1. Ti₂RhN [R3̄m]: ML-DFT-r2SCAN average linear thermal expansion coefficient at 300 K 8 ppm/K
2. CsFeSe₂ [Immm]: ML-DFT-r2SCAN average linear thermal expansion coefficient at 300 K 24 ppm/K
3. Ge₂ON₂ [C2/c]: ML-r2SCAN, quasi-harmonic to first order αV/3 at 300 K (r2SCAN) 3 ppm/K
4. CoRhPt₂ [Cmmm]: ML-r2SCAN, quasi-harmonic to first order αV/3 at 300 K (r2SCAN) 10 ppm/K